Values estimated by a neural network for possibly hypothetical materials (not calculations).

Compound	Space group	System	Theory	Result
Bi<sub>24</sub>OsS<sub>48</sub>Sb<sub>7</sub>	P1, No. 1	-	ML-r2SCAN+rVV10	mean lattice thermal conductivity with one isotope of each element at 300 K by the Boltzmann equation in r2SCAN 0.63 W/(m K)
LaO<sub>12</sub>Se<sub>2</sub>TeY	P-1, No. 2	-	ML-DFT (r2SCAN)	mean lattice thermal conductivity with one isotope of each element at 300 K by the Boltzmann equation in r2SCAN 1.61 W/(m K)
CaAl4O7	Pnma	-	ML-DFT (r2SCAN)	mean lattice thermal conductivity with one isotope of each element at 300 K by the Boltzmann equation in r2SCAN 3.5 W/(m K)
Li<sub>7</sub>O<sub>6</sub>Sb	R3, No. 146	at T = 300 K	ML-DFT (r2SCAN)	isotopically pure lattice thermal conductivity 4.9 W/(m K)
wurtz-stannite Ag<sub>2</sub>CdGeS<sub>4</sub>	-	temperature: 300	ML-DFT (r2SCAN)	mean lattice thermal conductivity with one isotope of each element at 300 K by the Boltzmann equation in r2SCAN 0.73 W/(m K)
FMoO<sub>4</sub>V	C2/m, No. 12	at T = 300 K	ML-r2SCAN+U	isotopically pure lattice thermal conductivity 5.5 W/(m K)
BrOY	P4/nmm, No. 129	-	ML-r2SCAN+rVV10	mean lattice thermal conductivity with one isotope of each element at 300 K by the Boltzmann equation in r2SCAN 6.9 W/(m K)
Cu<sub>3</sub>NbTe<sub>4</sub>	P-43m, No. 215	-	ML-DFT (r2SCAN)	mean lattice thermal conductivity with one isotope of each element at 300 K by the Boltzmann equation in r2SCAN 5.2 W/(m K)
CuInS	P2<sub>1</sub>/c, No. 14	at T = 300 K	ML-DFT (r2SCAN)	isotopically pure lattice thermal conductivity 2.44 W/(m K)
Li3FeN2	Ibam	at 300 K	ML-DFT (r2SCAN)	isotopically pure lattice thermal conductivity 12.1 W/(m K)
AgCdCuPSe<sub>4</sub>	I-4, No. 82	temperature: 300	ML-DFT (r2SCAN)	mean lattice thermal conductivity with one isotope of each element at 300 K by the Boltzmann equation in r2SCAN 0.62 W/(m K)
Al<sub>2</sub>Ir<sub>4</sub>Sb<sub>3</sub>Ta<sub>3</sub>	R3, No. 146	at T = 300 K	ML-r2SCAN+rVV10	isotopically pure lattice thermal conductivity 16.2 W/(m K)
BBiCo<sub>2</sub>O<sub>10</sub>P<sub>2</sub>	P2<sub>1</sub>/m, No. 11	at T = 300 K	ML-r2SCAN+U	isotopically pure lattice thermal conductivity 3.7 W/(m K)
HIRa	P4/nmm, No. 129	at T = 300 K	ML-r2SCAN+rVV10	isotopically pure lattice thermal conductivity 2.22 W/(m K)
AuCuF<sub>9</sub>In	P-1, No. 2	at T = 300 K	ML-DFT (r2SCAN)	isotopically pure lattice thermal conductivity 3.3 W/(m K)
GeSSe	Cc, No. 9	at T = 300 K	ML-DFT (r2SCAN)	isotopically pure lattice thermal conductivity 2.39 W/(m K)